ML estimates for known or invented materials:

thulium(III) sulfide (P21/m)
functional: ML-r²SCAN+D4
modulus of rigidity: 36.0 GPa

TcZrO2 (P-6)
functional: ML-DFT (r2SCAN)
modulus of rigidity: 92 GPa

RuAl3 (I4/mmm)
functional: ML-DFT (r2SCAN)
modulus of rigidity: 81 GPa

NbVS4 (Pbcm)
functional: ML-r²SCAN+rVV10
modulus of rigidity: 28.1 GPa

Li4HgSeO6 (C2)
functional: ML-DFT (r2SCAN)
modulus of rigidity: 37.0 GPa

KSc7Cu14SnRh9 (Pmmn)
functional: ML-DFT (r2SCAN)
modulus of rigidity: 34.1 GPa

Pd5AuTe (P4/mmm)
functional: ML-DFT (r2SCAN)
modulus of rigidity: 38.3 GPa

cobalt metavanadate (P21/c)
functional: ML-r²SCAN+U
modulus of rigidity: 58 GPa

C9H7CrNO3 (P-1)
functional: ML-DFT (r2SCAN)
modulus of rigidity: 5.4 GPa

Bi4WTeO12 (P21)
functional: ML-DFT (r2SCAN)
modulus of rigidity: 46.0 GPa

Sn(N3)Br (Pnma)
functional: ML-DFT (r2SCAN)
modulus of rigidity: 12.1 GPa

NbV5Ru4 (P-6m2)
functional: ML-DFT (r2SCAN)
modulus of rigidity: 99 GPa

Y3Zn5 (P4/mmm)
functional: ML-DFT (r2SCAN)
modulus of rigidity: 34.9 GPa

BaYCuTiO6 (P4/mmm)
functional: ML-r²SCAN+U
modulus of rigidity: 99 GPa

Ba3MgIr2O9 (P-3m1)
functional: ML-DFT (r2SCAN)
modulus of rigidity: 86 GPa

BaRu3O6 (I4/mmm)
functional: ML-DFT (r2SCAN)
modulus of rigidity: 50 GPa